A fitted model's guesses (not calculations):

Compound	Space group	Functional	Result
C4Cs4NiN4O6	Pmna, No. 53	ML-r²SCAN+rVV10 and HSE06	optical dielectric constant 2.52
BaFe3Se18F8	C2/c, No. 15	ML-HSE06	optical dielectric constant 5.33
HfSn2O6	P42/mnm	ML-HSE06, on the structure from r²SCAN	ε_∞ (HSE06) 3.95
sodium thallium scandium iodide NaTl2ScI6	R3, No. 146	ML-r²SCAN and r²SCAN+rVV10	optical dielectric constant 4.62
Sr2Po3O8	R-3m	ML-r²SCAN	optical dielectric constant 4.79
K2MoO4	C2/m	ML-HSE06	optical dielectric constant 2.57
PbMg8Cd3S12	P1	ML-r²SCAN	ε_∞ (r2SCAN) 4.54
Cs2LaNp3O12	C2/m	ML-r²SCAN	ε_∞ (r2SCAN) 4.39